ML estimates for materials that may not exist:

SnBeAsP (space group Cc), vacant P site | ML-r²SCAN with HSE06 band edges (remark: further charges may be stable) | (1+/0) defect level below the bottom of the conduction band: 0.90 eV
Hg$_2$GeO$_4$ (space group Fddd), substitutional Sb on the Ge site | ML-r²SCAN+rVV10 with HSE06 band edges (remark: further charges may be stable) | (1+/0) defect level below the bottom of the conduction band: 0.00 eV
LiCuCO3 (space group P21/c), N on O's site | ML-DD-RSH-CAM (remark: further charges may be stable) | (1+/0) defect level below the bottom of the conduction band: 4.31 eV
Sr$_2$GeSnP$_4$ (space group I$\bar{4}$), vacant Sn site | ML-HSE06 (remark: further charges may be stable) | (1+/0) defect level below the bottom of the conduction band: 1.36 eV
silica (space group P3$_2$21), substitutional Al on the Si site | ML-HSE06 (remark: further charges may be stable) | (1+/0) defect level below the bottom of the conduction band: 7.58 eV
silicon disulfide (space group I$\bar{4}$2d), substitutional Br on the S site | ML-HSE06 (remark: further charges may be stable) | (1+/0) defect level below the bottom of the conduction band: 1.50 eV
potassium carbonate (space group C2/c), substitutional Ba on the K site | ML-r²SCAN with HSE06 band edges (remark: further charges may be stable) | (1+/0) defect level below the bottom of the conduction band: 0.64 eV
In$_3$Sc$_2$YSe$_6$ (space group C2/m), substitutional Zr on the Sc site | ML-r²SCAN+rVV10 with HSE06 band edges (remark: further charges may be stable) | (1+/0) defect level below the bottom of the conduction band: 0.33 eV
MgZrN2 (space group R-3m), interstitial H | ML-HSE06 (remark: further charges may be stable) | (1+/0) defect level below the bottom of the conduction band: 0.00 eV
Al$_2$CaTe$_4$ (space group P4/nbm), substitutional Ni on the Ca site | ML-r²SCAN+rVV10 with HSE06 band edges (remark: further charges may be stable) | (1+/0) defect level below the bottom of the conduction band: 2.00 eV
RbBSe$_2$ (space group Pna2$_1$), Se-on-B antisite defect | ML-r²SCAN with HSE06 band edges (remark: further charges may be stable) | (1+/0) defect level below the bottom of the conduction band: 2.52 eV
Li2CdPbTe2Sb2 (space group Fmm2), Au on Cd's site | ML-r²SCAN+rVV10 with HSE06 band edges (remark: further charges may be stable) | (1+/0) defect level below the bottom of the conduction band: 0.88 eV